Neural-network predictions for real and hypothetical materials (not first-principles results).

Hg3Ru (P63/mmc, No. 194) / ML-DFT (r2SCAN) / predicted bandgap energy: 0.00 eV